Approximate values: calculated results with some random noise added.

For the monovacancy formation energy of vacancy-assisted diffusion of substitutional Mo on Nb sites in Nb, approximate DFT-r2SCAN yields about 2.90 eV.
We report the approximate DFT-r2SCAN monovacancy formation energy for vacancy-assisted diffusion of substitutional Al on Ti sites in Ti (#194, hcp) as 2.3 eV.
Approximate DFT-r2SCAN monovacancy formation energy for Al migration by the vacancy mechanism in Au (Fm-3m, fcc, on Au's site, paired with a vacancy of Au): about 0.58 eV.
Modelling vacancy-assisted diffusion of substitutional Cu on Pt sites in Pt with approximate DFT-r2SCAN, one finds that the monovacancy formation energy is 1.12 eV.
With exchange and correlation described by approximate DFT-r2SCAN, the monovacancy formation energy for Mn migration by the vacancy mechanism in Au (Fm-3m, fcc, on Au's site, paired with a vacancy of Au) is about 0.64 eV.
For vacancy-assisted diffusion of substitutional Mn on Ta sites in Ta (#229, bcc), approximate DFT-r2SCAN gives the monovacancy formation energy as about 2.84 eV.
The approximate DFT-r2SCAN data give the monovacancy formation energy for vacancy-assisted diffusion of substitutional Mg on Ni sites in Ni as about 1.32 eV.
The approximate DFT-r2SCAN number for the monovacancy formation energy of vacancy-assisted diffusion of substitutional Ti on Mo sites in Mo is about 3.18 eV.
The monovacancy formation energy that approximate DFT-r2SCAN assigns to Mn migration by the vacancy mechanism in Nb (Im-3m, bcc, on Nb's site, paired with a vacancy of Nb) is 3.0 eV.
Here the monovacancy formation energy for vacancy-assisted diffusion of substitutional Ge on Pt sites in Pt is given by approximate DFT-r2SCAN as 0.29 eV.
For reference, the approximate DFT-r2SCAN monovacancy formation energy for vacancy-assisted diffusion of substitutional Cu on Ti sites in Ti (#194, hcp) is 2.18 eV.
For Cr migration by the vacancy mechanism in Al (Fm-3m, fcc, on Al's site, paired with a vacancy of Al) (remark: The lowest form has the vacancy as far from the guest as the definition allows, so they may repel, and be kept together only by the definition), the monovacancy formation energy expected from approximate DFT-r2SCAN is 1.0 eV.
According to approximate DFT-r2SCAN, the monovacancy formation energy for vacancy-assisted diffusion of substitutional Ga on Ir sites in Ir equals 1.89 eV.
